# Values estimated by a neural network for known or invented materials

ML-r²SCAN+rVV10 gives a (110)-oriented surface of C₂₀H₄₂S₂ (space group P1̄, no. 2) (from the bulk band edges) an ionization potential (IP) of 4.8 eV.
ML-r²SCAN+U gives a (001)-oriented surface of Sr₃Ti₄O₉ (space group C2, no. 5) (from the bulk band edges) an ionization potential (IP) of 3.1 eV.
ML-HSE06 gives a (100)-oriented surface of AlSbO₄ (aluminum antimonate) (space group C2/m, no. 12) (from the bulk band edges) an ionization potential (IP) of 10.1 eV.
ML-HSE06 gives the (210) surface of RaSi7N10 (space group Pc) (from the bulk band edges) an ionization potential (IP) of 6.4 eV.
ML-r2SCAN gives a (010)-oriented surface of Li₂ZnSiSe₄ (space group Pmn2₁, no. 31) (from the bulk band edges) an ionization potential (IP) of 5.7 eV.
ML-r2SCAN gives a (100)-oriented surface of Ta₂RuPdSn₂ (space group I4̄2d, no. 122) (from the bulk band edges) an ionization potential (IP) of 4.7 eV.
ML-r2SCAN gives the (100) surface of AgZn2GaSe4 (space group I-4) (from the bulk band edges) an ionization potential (IP) of 5.9 eV.
ML-r²SCAN+rVV10 gives the (110) surface of RbInSe2 (space group I-42d) (from the bulk band edges) an ionization potential (IP) of 5.1 eV.
ML-r²SCAN+rVV10 gives a (201̄)-oriented surface of Sr₃Sc₂Bi₄ (space group C2/m, no. 12) (from the bulk band edges) an ionization potential (IP) of 3.2 eV.
ML-r2SCAN gives a (0001)-oriented surface of NaNbO₃ (sodium niobium oxide) (space group P3̄1c, no. 163) (from the bulk band edges) an ionization potential (IP) of 5.8 eV.
ML-HSE06 predicts that the (001) surface of K3P (space group C2/m) (from the bulk band edges) has an ionization potential (IP) of 2.0 eV.
ML-r²SCAN+rVV10 gives the (131) surface of CsAgPS3 (space group C2/m) (from the bulk band edges) an ionization potential (IP) of 5.2 eV.
ML-HSE06 predicts that a (101̄0)-oriented surface of Y₃CoAlS₇ (space group P6₃, no. 173) (from the bulk band edges) has an ionization potential (IP) of 6.3 eV.
ML-r²SCAN+rVV10 predicts that a (001)-oriented surface of KCdBr₃ (space group Pnma, no. 62) (from the bulk band edges) has an ionization potential (IP) of 7.1 eV.
ML-r2SCAN predicts that a (110)-oriented surface of K₄CdAsP (space group Cm, no. 8) (from the bulk band edges) has an ionization potential (IP) of 2.3 eV.
ML-r²SCAN+rVV10 gives a (001)-oriented surface of Ga₂O₂(SeO₃) (space group C2/m, no. 12) (from the bulk band edges) an ionization potential (IP) of 7.4 eV.
ML-r2SCAN predicts that a (011̄2)-oriented surface of Mg₃WS₆ (space group R3̄, no. 148) (from the bulk band edges) has an ionization potential (IP) of 6.1 eV.
ML-r2SCAN gives a (010)-oriented surface of Ga₄SiO₈ (space group P2₁/c, no. 14) (from the bulk band edges) an ionization potential (IP) of 7.5 eV.
ML-r2SCAN gives the (20-1) surface of ZnMg2O3 (space group C2/m) (from the bulk band edges) an ionization potential (IP) of 5.3 eV.
ML-r2SCAN predicts that a (011)-oriented surface of Tl₂SnO₃ (space group Pnma, no. 62) (from the bulk band edges) has an ionization potential (IP) of 4.8 eV.
ML-HSE06 predicts that the (111) surface of Na4H4Pt2C9 (space group C2) (from the bulk band edges) has an ionization potential (IP) of 5.0 eV.
ML-HSE06 gives a (011)-oriented surface of CsTmBeTe₃ (space group Cmcm, no. 63) (from the bulk band edges) (remark: 4f levels left out) an ionization potential (IP) of 4.9 eV.
ML-HSE06 predicts that a (101̄1)-oriented surface of LiGdS₂ (space group R3̄m, no. 166) (from the bulk band edges) has an ionization potential (IP) of 6.0 eV.
ML-HSE06 gives a (113)-oriented surface of CdBiSe₂F (space group P4/nmm, no. 129) (from the bulk band edges) an ionization potential (IP) of 5.7 eV.